Neither calculated nor measured, every value below is a machine-learned model's estimate of what the named method would find. Some random noise has been added.

In the ML-predicted r2SCAN description of the Cl_i defect at the Cu/Si(110) interface (remark: an idealized interface), the bulk-to-interface segregation energy is -1.0 eV.
ML-predicted r2SCAN | Au(111) on monoclinic tungsten trioxide-type WO3(001) with H at a dose of 1.0e15 cm^-2 where the two meet (remark: not checked against measurements) | relaxed work of separation | about 0.1 J/m²
For amorphous Al2Ti2O7 on Si(001) with interstitial Sc at the interface (remark: an idealized interface; a learned potential made the glass), we find the ML-predicted r2SCAN segregation energy (energy change on moving the dopant from inside the semiconductor to its most stable interface site) to be about -3.16 eV.
The ML-predicted HSE06 defect-pair binding energy for interstitial Pt as a nearest neighbour of Zr occupying one Si site in SiGe, ordered as zinc blende (the real alloy is random) (remark: all defects neutral) is 1.77 eV.
With ML-predicted r2SCAN, the work of separation (relaxed, with the impurity staying on whichever surface gives the lower energy) for TiAl(101) deposited over Cl at an areal density of 9.0 nm^-2 on Hf-ended SrHfO3(101) (orthorhombic perovskite structure) (remark: not checked against measurements) is about 0.2 J/m2.
The binding energy (neutral pair relative to its separate neutral parts, positive if bound) that ML-predicted HSE06 assigns to Sr occupying one Zn site paired with an interstitial O atom at nearest-neighbour distance in zinc-blende ZnS is about 1.1 eV.
The entry for a single Be atom replacing Si in the interfacial region of amorphous Sn0.6Zn0.4O1.6/Si(001) (remark: an idealized interface; a learned potential made the glass) records the ML-predicted r2SCAN interfacial segregation energy (energy at the preferred interface site, taking the semiconductor interior as zero) as -1.51 eV.
Estimated segregation energy per dopant atom for interstitial Ni at the interface of Si(001) with an overlayer of RhGe (remark: an idealized interface) (ML-predicted r2SCAN): -1.12 eV.
The entry for one Al atom in place of a host Si atom at the interface of Si(111) with an overlayer of NbGe2 (remark: an idealized interface) records the ML-predicted r2SCAN segregation energy (dopant energy at the best interface site minus that inside the semiconductor) as about -1.10 eV.
Modelling one Nb atom in an interstitial position immediately neighbouring an extra Cl atom between lattice sites in Cu2O (Pn-3m) with ML-predicted HSE06, one finds that the neutral-state binding energy is 1.60 eV.
Entry for the first-neighbour pair formed by Sn at a site normally held by C and Ru at an interstitial site in C: ML-predicted HSE06 binding energy (cost of moving the two defects far apart, all species neutral) = 0.9 eV.
